# Neural-network predictions for possibly hypothetical materials

ML-r²SCAN+rVV10 run on Tl2NaEuBr6 (Fm-3m) finished: cohesion energy = 3.1 eV atom⁻¹
ML-DFT (r2SCAN) run on Rb2Sc2MnCr2Te9 (C2/m) finished: cohesion energy = 3.4 eV atom⁻¹